Estimates, from a fitted model

For each compound: ML-estimated band gap energy [eV]; ML-estimated zero-frequency dielectric constant
ScRb2KCl6: 5.34, 7.0
Ga2SrBa2As4: 0.84, 19.3
CdAg2(BaS3)2: 2.03, 15.4
YCsS2: 3.89, 10.7
CsPbI1.7Cl1.3: 2.13, 20.2
Cc Ag3Hf2P5S18: 2.29, 10.4
Sr0.6Ba2.4CaCoO6: 1.50, 15.2
Cs0.06Na2.94RhCl6: 2.10, 5.6
Ti3AlK9Br6F18: 2.74, 7.6
TaRbSe2O7: 4.50, 19.6
Tb15AsAg6S28: 2.09, 17.5
Ag0.94Cu0.06Cl: 3.08, 10.3
Mg0.9Pb0.1O: 5.18, 17.9
Sr3In2(PO4)4: 4.35, 9.3
In2Se1.67Te1.33: 1.39, 10.7
Al0.85Ga0.15As0.61Sb0.39: 1.60, 11.7